Approximate values from a learned model (not calculations)

Hf2GaKO6 [No. 63]
functional: ML-r2SCAN shifted to the HSE06 gap
V-number: 48.2

LiSrAlF6 [P-31c]
functional: ML-r2SCAN shifted to the HSE06 gap
V-number: 122

pyrochlore Sn2Dy2O7
functional: ML-r2SCAN shifted to the HSE06 gap
V-number: 44.4

TlMgF5 [No. 15]
functional: ML-r2SCAN+U shifted to the HSE06 gap
V-number: 48.1